ML-r2SCAN predicts that a (10$\bar{1}$0) slab of hexagonal YCu$_2$Sn in P6$_3$/mmc has a work function Φ of 3.96 eV.
ML-r2SCAN predicts that the (11-23) surface of C3P in R-3c has a work function Φ of 4.85 eV.